Calculated results with some random noise added

approximate HSE06 gives a complex of Ge substituting for Si and interstitial H in 4H-SiC in P63mc a binding energy (positive if they attract) (between neutral defects) of 0.14 eV.

approximate HSE06 gives the first-neighbour pair formed by a single In atom replacing Hf and Ti on the Hf sublattice in monoclinic HfO2 a (-1/-2) level measured from the valence band maximum of 3.95 eV.

approximate HSE06 predicts that carbon in place of one nitrogen atom in wurtzite AlN (remark: C_N(+5) may not be converged; C_N(+4) may not be converged) has a ε(+5/+4) referenced to the valence band edge of 0.11 eV.

approximate HSE06 gives a complex of In in place of one Ga atom and Zr in place of one Ga atom in monoclinic Ga2O3 a E_B (neutral) of 0.4 eV.

approximate HSE06 predicts that a C_As substitution next to substitutional gallium on the arsenic sublattice in zinc-blende GaAs has a transition level for -2/-3 relative to the VBM of 1.15 eV.

approximate HSE06 gives a complex of the Y_Al substitutional defect and a vacant Al site at nearest-neighbour separation in α-Al2O3 (remark: Y_Al–v_Al can rearrange into a lower defect) a transition level above valence band (-1/-3) of 2.26 eV.

approximate HSE06 predicts that the 1NN complex of Mg substituting for Zr with Ga on the Zr sublattice in m-ZrO2 (remark: the host may rearrange around Ga_Zr–Mg_Zr(0); the host may rearrange around Ga_Zr–Mg_Zr(-1)) has a transition level above valence band (0/-1) of 1.11 eV.

approximate HSE06 predicts that the Li-on-Zn substitution and interstitial Li on neighbouring sites in wurtzite ZnO (remark: a level of Li_Zn(0) may be missing; Li_Zn probably holds its hole too weakly here) has a neutral-state association energy of 3.48 eV.

approximate HSE06 predicts that C replacing a N atom in wurtzite GaN (remark: the host may rearrange around C_N(+3)) has a ε(+3/+1) referenced to the valence band edge of -0.25 eV.

approximate HSE06 gives a complex of aluminum in place of one hafnium atom and an oxygen vacancy in Hf0.5Zr0.5O2 in hafnia's polar orthorhombic form, with Hf and Zr in alternate (001) planes a neutral binding energy of 3.23 eV.

approximate r2SCAN gives Mg in interstitial configuration [+2] in rhombohedral LaAlO3 (remark: 2 of the search's elastic bands or relaxations gave no result, which could hide a lower path) a long-range migration barrier (in all three dimensions) of 0.9 eV.

approximate HSE06 predicts that a nearest-neighbor pair of N in place of one Si atom and Ga at a Si site in diamond cubic Si has a reaction energy gain for Ga_Si(-1) + N_Si(+1) → Ga_Si–N_Si(0) of 1.53 eV.

approximate HSE06 predicts that hafnium in place of one silicon atom beside hafnium on the silicon site in α-quartz SiO2 in P3221 has an energy gain upon Hf_Si(0) + Hf_Si(0) → Hf_Si–Hf_Si(0) of -0.29 eV.